Surrogate-model predictions for materials that may not exist (not calculations)

Compound & Space group & Case & Functional & Remark & Result \\
\hline
titanium aluminide (101) [P4/mmm] deposited on cadmium tin phosphide (110) [I-42d] & - & - & ML-r2SCAN+rVV10 with HSE06 band edges & this method failed a lab check & electron Schottky barrier 0.16 eV \\
rubidium bromide (100) [Fm-3m] covered by lithium phosphide (0001) [P63/mmc] & - & - & ML-r2SCAN+rVV10 with HSE06 band edges & - & hole barrier from Li3P into RbBr 3.72 eV \\
Cu1 Nb2 Ni1 O12 Ta2(1 1 1) & Fdd2 & - & ML-r2SCAN+U & - & valence band maximum below the vacuum level 7.00 eV \\
Ti3GeC2 & P63/mmc & (10-12) surface & an ML model of the study of adsorption in HSE06+D4 (starting from r2SCAN's structures) & - & adsorption energy ΔE_H calculated with HSE06+D4 -0.93 eV \\
Al9 Au3 La6 Mg20 Y1 & I-4m2 & - & ML-DFT-r2SCAN & - & predicted band gap 0.00 eV \\
CuAu (101) bonded to CuAl2-type dinickel boride (112) & - & - & ML-r2SCAN+rVV10 & this method failed a lab check & work of separation 3.12 J m⁻² \\
β-Al0.75In0.5Ga0.75O3/β-AlGaO3 heterostructure on a (−201) β-Al1.25In0.5Ga0.25O3 substrate & - & - & an ML model of a dielectric-dependent hybrid+SOC & this method failed a lab check & electron barrier from β-Al0.75In0.5Ga0.75O3 into β-AlGaO3 0.54 eV \\
In1 Pd3 Sr2 & R-3m & - & ML-DFT-r2SCAN & - & plasma frequency 4.22 eV \\
Ge16 In4 Li12 N1 Zn12(1 1 1) & I-43m & - & ML-DFT-r2SCAN & - & surface energy γ 0.61 J m⁻² \\
F4 Hg1 Na1(3 1 -1) & C2/m & - & ML-r2SCAN+rVV10 & - & valence band maximum below the vacuum level 8.14 eV \\
glassy Nb0.9La0.1O2.4 & - & - & ML-r2SCAN+rVV10 & a learned potential made the glass & density (d) 4.45 g/cm³ \\
In0.25Al0.75As/In0.625Ga0.375As on AlP0.5625Sb0.4375(001) & - & - & ML-HSE06+SOC & this method failed a lab check & hole barrier from In0.25Al0.75As into In0.625Ga0.375As -0.51 eV \\
Ba5 O9 Pt2 & P321 & neutral barium monovacancy (V_Ba), Ba-rich chemical potentials & ML-DFT-r2SCAN & - & E_form 6.37 eV \\
As1 Ga2 O8 V1 & P-3 & - & ML-DFT-r2SCAN & - & hole effective mass mp* 5.4 m_0 \\
Ba1 O7 P2 Ru1 & P21/c & - & ML-r2SCAN+rVV10 & - & predicted band gap 1.89 eV \\
O3 Sc1 Y1 & Pnma & Y and Sc on each other's sites, charge: 0 & ML-DFT-r2SCAN & - & antisite pair formation energy (nearby sites) 1.47 eV \\
As8S9 & P2/c & interstitial H & an ML model of the study of a defect (r2SCAN+rVV10, against HSE06's band edges) & further charges may be stable & defect formation energy for a midgap Fermi level, minimized over the allowed atomic chemical potentials 1.35 eV \\
glassy Ti0.64La0.21Ba0.15O1.745 & - & - & ML-r2SCAN with HSE06's shift & a learned potential made the glass; this method failed a lab check & predicted Tauc-plot optical bandgap 4.40 eV \\
Al6 Ga1 Ni2 & Pmmm & - & ML-DFT-r2SCAN & - & bulk modulus B0 109 GPa \\
amorphous Ni83Nb17 oxynitride with 41% N & - & - & ML-r2SCAN+rVV10 & a learned potential made the glass & density (d) 5.74 g/cm³ \\
Hf & Fm-3m & (110) surface & ML-DFT-r2SCAN & - & E_vac − EF 3.48 eV \\
GaP0.8125Sb0.1875/In0.1875Al0.1875Ga0.625P heterostructure on a (001) GaAs substrate & - & - & ML-HSE06+SOC & this method failed a lab check & electron barrier from GaP0.8125Sb0.1875 into In0.1875Al0.1875Ga0.625P -0.05 eV \\
Ge12 Ti5 V1 & F222 & - & ML-DFT-r2SCAN & - & plasma frequency 3.38 eV \\
Ba2 Rh3 Sb4 Ta1 & P-4m2 & - & ML-DFT-HSE06 & - & predicted band gap 0.00 eV \\
Ca4 In3 & R-3 & - & ML-DFT-r2SCAN & - & shear modulus G 18.5 GPa \\
Hf1 Te1(10-11) & P-6m2 & - & ML-DFT-PBEsol & - & surface energy γ 1.21 J m⁻² \\
Bi1 Mn1 O3 & C2/c & at a temperature of 300 K & ML-DFT-r2SCAN & - & phonon thermal conductivity of the isotopically pure crystal 2.41 W/(m K) \\
Ba2As6O11 & P-1 & - & ML-DFT-HSE06 & - & predicted band gap 4.58 eV \\
Li2LaIO6 & R-3 & interstitial I & ML-DFT-HSE06 & further charges may be stable & (+1/0) CTL above the VBM 2.98 eV \\
amorphous W77N23 oxide & - & - & ML-DFT-r2SCAN & a learned potential made the glass & static k value 12.9 \\
NbIr3 (111) [Pm-3m] deposited on aluminum fluoride (01-12) [R-3c] & - & - & ML-r2SCAN+rVV10 with HSE06 band edges & this method failed a lab check & electron Schottky barrier 3.43 eV \\
LaTa on amorphous HfSiO4 with 2 O/nm² between them & - & - & ML-DFT-r2SCAN & a learned potential made the glass & unrelaxed work of separation 2.41 J m⁻² \\